Estimates, from a fitted model

Columns: ML-estimated bulk modulus B [GPa]; ML-estimated volume per atom V₀ [Å³]; ML-estimated enthalpy of formation [eV/atom]; ML-estimated Debye temperature [K]
Ga₂SrS₄, 40.9 23.6 -1.4 290
Co₃N (tricobalt nitride), 207 9.86 0.03 429
BaFe₂S₄, 32.6 22.6 -1.1 235
Ca₂TaIN₄, 70 17.79 -1.2 308
Sr₂Dy₂Cr₂SnO₁₀, 159 12.49 -3.0 483
Bi₃Sb₅O₁₂, 39.2 16.56 -1.4 248
La₅Si₅O₁₇ [P2₁/c, monoclinic], 100 13.41 -3.6 437
GeRuTb, 119 18.71 -0.75 296